* Fe(100) contact to α-In2Se3 monolayer (tetrahedral In down): ML-r2SCAN+rVV10 with HSE06 band edges (remark: this method failed a lab check) electron barrier 0.38 eV
* NbS2 contact to HfSe2 monolayer: ML-r2SCAN+rVV10 with HSE06 band edges (remark: this method failed a lab check) electron barrier 1.19 eV
* Mg(10-10) contact to α-In2Se3 monolayer (tetrahedral In down): ML-r2SCAN+rVV10 with HSE06 band edges (remark: this method failed a lab check) electron barrier 0.01 eV
* monolayer SnSe2 on Au(110): ML-r2SCAN+rVV10 with HSE06 band edges (remark: this method failed a lab check) electron barrier 0.03 eV
* Mo(111) contact to GaSe monolayer: ML-r2SCAN+rVV10 with HSE06 band edges (remark: this method failed a lab check) electron barrier 1.16 eV
* 1T-TaSe2 contact to MoSe2 monolayer: ML-r2SCAN+rVV10 with HSE06 band edges (remark: this method failed a lab check) electron barrier 1.13 eV
* graphite contact to PtTe2 monolayer: ML-r2SCAN+rVV10 with HSE06 band edges (remark: this method failed a lab check) electron barrier 0.63 eV
* monolayer GaTe on TiC(100): ML-r2SCAN+rVV10 with HSE06 band edges (remark: this method failed a lab check) electron barrier 0.91 eV
* NbS2 contact to PdS2 monolayer: ML-r2SCAN+rVV10 with HSE06 band edges (remark: this method failed a lab check) electron barrier 1.66 eV
* CoSi2(111) contact to WSi2N4 monolayer: ML-r2SCAN+rVV10 with HSE06 band edges (remark: this method failed a lab check) electron barrier 1.93 eV
* NbN(100) contact to BiOI monolayer: ML-r2SCAN+rVV10 with HSE06 band edges (remark: this method failed a lab check) electron barrier -0.77 eV
* Rh(110) contact to WS2 monolayer: ML-r2SCAN+rVV10 with HSE06 band edges (remark: this method failed a lab check) electron barrier 0.93 eV